These notes report only estimates from a machine-learned model of what the named methods would give, not calculations or measurements. Some random noise has been added.

The ML-estimated HSE06 functional places the binding energy of the complex (neutral defects, energy released on pairing) for the complex formed by aluminum at an interstitial site and chlorine at an interstitial site in tetragonal GeO2 at about 2.5 eV.
This section concerns ScZn<sub>12</sub> (relaxed from COD 1527690) on Si(111) with a substitutional P atom at the interface (remark: an idealized interface), whose segregation energy (dopant energy at the best interface site minus that inside the semiconductor) in ML-estimated r2SCAN is -0.4 eV.
Next is the complex formed by Co on the Ge site and an interstitial Pt atom (Co_{Ge}–Ptᵢ) in zinc-blende SiGe (ordered mixed crystal), where ML-estimated HSE06 puts the pair binding energy (neutral defects, positive = bound) at 1.68 eV.
In ML-estimated HSE06, the complex binding energy (positive means attraction) for neutral pair from neutral constituents associated with Cd on Ge's site next to interstitial S in zinc-blende SiGe (F-43m, an ordered alloy) is 1.6 eV.
Density functional theory with ML-estimated HSE06 puts the E_b (neutral pair from neutral constituents, positive = bound) for S in an interstitial position paired with a Sr-for-Al substitution in 2H-aluminium nitride at 1.22 eV.
The entry for Y(0001) bonded to YF<sub>3</sub>(010) with 7.2 atoms of Mn per square nanometre in between (remark: not checked against measurements) records the ML-estimated r2SCAN film-substrate work of separation (including relaxation, with the impurity remaining on the surface where it is more stable) as 0.1 J m⁻².
The ML-estimated HSE06 functional places the binding energy (neutral defects, energy released on pairing) for a pair made of a sodium interstitial and oxygen incorporated on the germanium sublattice in zinc-blende SiGe (#216, an ordered alloy) at about 1.47 eV.
For Sn(100)/RuSi(110) with an amount of C equivalent to 0.50 ML between film and substrate (remark: not checked against measurements), the relaxed interfacial work of separation at the ML-estimated r2SCAN level of theory is 1.11 J m⁻².
For a V_O-Al_Zr pair in monoclinic ordered Hf₀.₅Zr₀.₅O₂ (Pc, atomically ordered alloy), ML-estimated HSE06 gives the association energy (energy released on pairing) for neutral pair from neutral constituents as 4.02 eV.
Using ML-estimated HSE06, we find that the binding energy (positive if they attract) (between neutral defects) for Al on Ge's site next to Sr on Si's site in zinc-blende SiGe (F-43m, an ordered alloy) is about 1.32 eV.
